Machine-learning estimates, not calculations

compound & space group & system & method & remark & result \\
\hline
baddeleyite-type hafnia & - & Al_Hf-Ni_i pair & ML-predicted HSE06 & - & Eb for Al_Hf (q = -1) + Ni_i (q = +1) -> (Al_Hf-Ni_i) (q = 0) (energy released on pairing) 1.17 eV \\
4H-silicon carbide & - & Au_C-Ti_Si pair & ML-predicted HSE06 & shallow levels aren't counted & E(+/0) - E_VBM 0.83 eV \\
alpha-aluminum oxide & R-3c & Mg_Al-Cr_i pair & ML-estimated HSE06 & - & Eb for neutral defects (energy released on pairing) 5.35 eV \\
monoclinic ZrO2 & P21/c & In on Zr's site next to P on O's site & surrogate HSE06 & shallow levels aren't counted & E(2+/2-) - E_VBM 2.78 eV \\